Estimated by a model fitted to DFT

When Ca(111)/RhSi(001) is calculated with surrogate r2SCAN+rVV10 (remark: this method has passed no lab check, and failed one on pairs that react), the work of interfacial separation per unit area is 2.6 J m⁻².